Surrogate-model predictions

Calculations on GaSb/Al0.875Ga0.125Sb on InAs(110) with ML-HSE06 + SOC yield an estimated band gap E_g of GaSb of 0.61 eV.
Calculations on In0.5625Al0.1875Ga0.25As/AlAs0.5625Sb0.4375 on InP(110) with ML-HSE06 + SOC yield an estimated band gap E_g of In0.5625Al0.1875Ga0.25As of 0.91 eV.
With ML-HSE06 + SOC, we obtain for the Zn0.875Cd0.125O–Ga0.75Al0.25N heterointerface on GaN(0001) an estimated band gap E_g of Cd0.125Zn0.875O of 2.08 eV.
With ML-HSE06 + SOC, we obtain for Si0.375Ge0.625/Si0.8125Ge0.1875 on Si0.5Ge0.5(001) an estimated band gap E_g of Si0.375Ge0.625 of 0.93 eV.
Calculations on the Zn0.625Cd0.375S0.625Se0.3125Te0.0625–ZnS heterointerface on ZnS0.9375Te0.0625(001) with ML-HSE06 + SOC yield an estimated band gap E_g of Zn0.625Cd0.375S0.625Se0.3125Te0.0625 of 2.03 eV.
With ML-HSE06 + SOC, we obtain for the In0.625Al0.25Ga0.125As–In0.4375Al0.5Ga0.0625As heterointerface on GaAs(001) an estimated band gap E_g of In0.625Al0.25Ga0.125As of 0.99 eV.
With ML-HSE06 + SOC, we obtain for the Ga0.3125Al0.6875P–AlP heterointerface on GaAs(001) an estimated band gap E_g of Al0.6875Ga0.3125P of 1.83 eV.
With ML-HSE06 + SOC, we obtain for the Zn0.4375Mg0.5625S0.5625Se0.4375–GaP heterointerface on GaAs(001) an estimated band gap E_g of Zn0.4375Mg0.5625S0.5625Se0.4375 of 3.31 eV.
Calculations on the AlSb–Zn0.1875Cd0.8125Se0.75Te0.25 heterointerface on InAs(001) with ML-HSE06 + SOC yield an estimated band gap E_g of AlSb of 1.46 eV.
Calculations on the Ge0.78125Si0.21875–Ge0.0625Si0.9375 heterointerface on Si0.59375Ge0.40625(001) with ML-HSE06 + SOC yield an estimated band gap E_g of Si0.21875Ge0.78125 of 0.79 eV.
With ML-HSE06 + SOC, we obtain for the In0.5Al0.125Ga0.375Sb–Ga0.5625In0.4375Sb heterointerface on In0.75Ga0.25Sb(001) an estimated band gap E_g of In0.5Al0.125Ga0.375Sb of 0.264 eV.
Calculations on the Ge0.09375Si0.90625–Ga0.875In0.125As heterointerface on Si(001) with ML-HSE06 + SOC yield an estimated band gap E_g of Si0.90625Ge0.09375 of 1.09 eV.
Calculations on Si0.875Ge0.0625Sn0.0625/Hg0.0625Zn0.9375Se on AlP(001) with ML-HSE06 + SOC yield an estimated band gap E_g of Si0.875Ge0.0625Sn0.0625 of 0.96 eV.
With ML-HSE06 + SOC, we obtain for the AlAs–In0.4375Al0.5Ga0.0625As0.6875P0.3125 heterointerface on In0.25Al0.75As(001) an estimated band gap E_g of AlAs of 1.82 eV.
Calculations on the Cd0.6875Hg0.3125Se–Ga0.125Al0.875Sb heterointerface on InAs(001) with ML-HSE06 + SOC yield an estimated band gap E_g of Hg0.3125Cd0.6875Se of 0.74 eV.
With ML-HSE06 + SOC, we obtain for the AlAs–GaP heterointerface on In0.5Al0.5P(001) an estimated band gap E_g of AlAs of 1.99 eV.
With ML-HSE06 + SOC, we obtain for the Ga0.875In0.125P–AlSb0.375As0.625 heterointerface on GaAs(001) an estimated band gap E_g of In0.125Ga0.875P of 1.77 eV.
Calculations on the Ga0.5In0.5As–In0.1875Al0.375Ga0.4375Sb heterointerface on Si0.03125Ge0.96875(001) with ML-HSE06 + SOC yield an estimated band gap E_g of In0.5Ga0.5As of 0.75 eV.
With ML-HSE06 + SOC, we obtain for the GaAs–GaP0.375As0.625 heterointerface on InP(001) an estimated band gap E_g of GaAs of 0.67 eV.
With ML-HSE06 + SOC, we obtain for the Hg0.3125Zn0.375Cd0.3125S–AlAs heterointerface on Ge(110) an estimated band gap E_g of Hg0.3125Zn0.375Cd0.3125S of 1.80 eV.
With ML-HSE06 + SOC, we obtain for the Ga0.1875In0.8125P–Al0.625Ga0.375As0.6875Sb0.3125 heterointerface on InP(001) an estimated band gap E_g of In0.8125Ga0.1875P of 1.37 eV.
With ML-HSE06 + SOC, we obtain for InAs/In0.1875Al0.75Ga0.0625As0.625Sb0.375 on InAs(001) an estimated band gap E_g of InAs of 0.290 eV.
With ML-HSE06 + SOC, we obtain for the Al0.6875In0.3125As–In0.625Al0.375As0.75Sb0.25 heterointerface on InP(001) an estimated band gap E_g of In0.3125Al0.6875As of 1.71 eV.
Calculations on the In0.25Al0.125Ga0.625As–Ga0.6875In0.3125P heterointerface on GaAs0.625P0.375(001) with ML-HSE06 + SOC yield an estimated band gap E_g of In0.25Al0.125Ga0.625As of 1.21 eV.